A fitted model's guesses for materials that may not exist (not first-principles results):

ML-r2SCAN+rVV10 with HSE06 band edges run on cubic MgSe(100) with a trigonal BaMg2Sb2(10-11) overlayer finished: band offset VBM(film) − VBM(substrate) = 1.39 eV
ML-HSE06 + SOC run on In0.375Al0.125Ga0.5P/GaAs on GaAs0.25P0.75(001) (remark: this method failed a lab check) finished: band offset VBM(first layer) − VBM(second layer) = -0.60 eV
ML-r2SCAN with HSE06's shift run on Se0.31Te0.31Sb0.3Si0.08 glass (remark: a learned potential made the glass; this method failed a lab check) finished: predicted E_Tauc = 1.08 eV
ML-DFT (r2SCAN) run on Mn6Zn7FeCoPt3 [Pmm2, no. 25], (001) slab finished: work function Φ = 4.36 eV
an ML model of a learned potential run on silicon aluminum oxynitride glass (Si0.71Al0.29O1.15N0.47) finished: ρ = 2.64 g/cm³
ML-DFT (r2SCAN) run on Hf3Zn2N [P4_132, no. 213], Va_N^{×}, N-rich chemical potentials finished: formation energy = 4.26 eV
ML-DFT (r2SCAN) run on Al2SnO5 [Pnma, no. 62] finished: clamped-ion dielectric permittivity ε(∞) = 3.32
ML-r2SCAN+rVV10 run on Cs3HFBr [P-1, no. 2] finished: formation energy from the elements = -1.73 eV atom⁻¹